Estimated by a model fitted to DFT

surrogate r2SCAN+rVV10 gives Al(110) grown on K₂PtCl₄(001) (remark: this method failed a lab check: work of separation) a work per unit area to separate the interface into two free surfaces of 0.2 J m⁻².